These calculated values have been blurred a little, so none is exact.

Modelling Re-doped Al at 550 K with approximate r²SCAN, one finds that the GB segregation free energy is -0.50 eV.
The approximate r²SCAN prediction for the GB segregation free energy of Ba-doped Ir at 750 K is about -3.47 eV.
Question: For Si-doped Pd at 400 K, what is the GB segregation free energy in approximate r²SCAN? Answer: about -1.1 eV.
Approximate r²SCAN GB segregation free energy for W in Ti at 650 K: -0.4 eV.
Checked the approximate r²SCAN GB segregation free energy for Te-doped Pt at 450 K and got about -1.02 eV.
The approximate r²SCAN result for the GB segregation free energy of Pd-doped Au at 750 K is about -0.27 eV.
Property: GB segregation free energy; system: Rh-doped Al at 900 K; approximate r²SCAN value: about -0.50 eV.
Approximate r²SCAN | Hg-doped Pd at 450 K | GB segregation free energy | about -0.04 eV
The approximate r²SCAN result for the GB segregation free energy of Re-doped W at 400 K is -0.3 eV.
What does approximate r²SCAN give for the GB segregation free energy of Hg solute in hcp Co at 500 K? about -0.48 eV.
The GB segregation free energy that approximate r²SCAN assigns to Se-doped Ti at 900 K is -0.72 eV.
We report the approximate r²SCAN GB segregation free energy for Hf-doped W at 900 K as about -0.61 eV.
In this work, the GB segregation free energy for B-doped Mo at 600 K at the approximate r²SCAN level is -2.9 eV.
The approximate r²SCAN result for the GB segregation free energy of C-doped Pd at 900 K is -0.38 eV.
